Approximate values from a learned model for materials that may not exist

At the ML-r2SCAN+rVV10 level, AgBa2LaSe4 (space group No. 10) shows a Ranganathan–Ostoja-Starzewski anisotropy index of 0.84.
According to ML-r2SCAN+U, EuO4Sn (space group No. 109) has a Ranganathan–Ostoja-Starzewski anisotropy index of 2.26.
According to ML-r2SCAN meta-GGA, Pt3Ti7 (space group No. 156) has a Ranganathan–Ostoja-Starzewski anisotropy index of 0.152.
At the ML-r2SCAN meta-GGA level, AsDyPt (space group No. 194) shows a Ranganathan–Ostoja-Starzewski anisotropy index of 0.39.
At the ML-r2SCAN meta-GGA level, Ag7Bi7IrLi3O45Sr14 (space group No. 148) shows a Ranganathan–Ostoja-Starzewski anisotropy index of 0.36.
According to ML-r2SCAN meta-GGA, Bi3Ga2Li2Te10Y (space group No. 2) has a Ranganathan–Ostoja-Starzewski anisotropy index of 0.97.
According to ML-r2SCAN meta-GGA, NdAg2Ge2 (space group I4/mmm) has a Ranganathan–Ostoja-Starzewski anisotropy index of 0.161.
According to ML-r2SCAN meta-GGA, Al10Co3Pd5Y2 (space group No. 15) has a Ranganathan–Ostoja-Starzewski anisotropy index of 0.142.
At the ML-r2SCAN meta-GGA level, As2BBa2Pd2 (space group No. 12) shows a Ranganathan–Ostoja-Starzewski anisotropy index of 0.88.
At the ML-r2SCAN meta-GGA level, B2Pd2SiTa8Ti (space group No. 25) shows a Ranganathan–Ostoja-Starzewski anisotropy index of 0.188.
At the ML-r2SCAN meta-GGA level, F6HfTl2 (space group No. 164) shows a Ranganathan–Ostoja-Starzewski anisotropy index of 0.81.
According to ML-r2SCAN meta-GGA, Ru2SiTcZr (space group No. 107) has a Ranganathan–Ostoja-Starzewski anisotropy index of 1.11.